Surrogate-model predictions

* monoclinic HfO2, complex formed by fluorine substituting for oxygen and lanthanum substituting for hafnium: ML-predicted HSE06 (remark: shallow levels aren't counted) transition level above valence band (0/-2) 5.6 eV